intermetallic LaTaMoRu in F$\bar{4}$3m by ML-r2SCAN => modulus of elasticity in shear 37 GPa
Er$_2$Pt on a BAs(001) substrate by ML-r2SCAN with HSE06 band edges (remark: this method failed a lab check; 4f levels left out) => Schottky barrier Φ$_n$ 1.0 eV